Estimates for ideal, clean interfaces

compound, theory, remark, W_sep [J/m2]
TaGe2 (0001) (P6222) on a ZnCr2O4 (100) (Fd-3m) substrate, ML-r2SCAN+rVV10, this method failed a lab check: work of separation, 2.23
Im-3m V(110) on Pm-3m ZrRh3(111), ML-r2SCAN+rVV10, -, 5.72
NbC (100) (Fm-3m) on a Mo2N (001) (I41/amd) substrate, ML-r2SCAN+rVV10, -, 2.63
CoPt (100) (P4/mmm) on a Ge4As2Te7 (0001) (R-3m) substrate, ML-r2SCAN+rVV10, this method failed a lab check: work of separation, 1.81
LiH (100) (Fm-3m) on a LaSF (001) (P4/nmm) substrate, ML-r2SCAN+rVV10, -, 0.33
ZrSi2 (010) (Cmcm) on a TlBr (110) (Pm-3m) substrate, ML-r2SCAN+rVV10, this method failed a lab check: work of separation, 1.18
P63/mmc Zr(0001) on Fd-3m YPt2(100), ML-r2SCAN+rVV10, -, 3.83
YSF (0001) (P63/mmc) on a Si (111) (Fd-3m) substrate, ML-r2SCAN+rVV10, -, 1.11
SrHCl (001) (P4/nmm) on a SrZn2P2 (0001) (P-3m1) substrate, ML-r2SCAN+rVV10, -, 0.29
RuAl (100) (Pm-3m) on a MgGeP2 (101) (I-42d) substrate, ML-r2SCAN+rVV10, this method failed a lab check: work of separation, 4.48
Ni (100) (Fm-3m) on a Nb3Si2 (100) (P4/mbm) substrate, ML-r2SCAN+rVV10, -, 4.83
ZrH2 (101) (I4/mmm) on a LaPd3 (111) (Pm-3m) substrate, ML-r2SCAN+rVV10, -, 2.15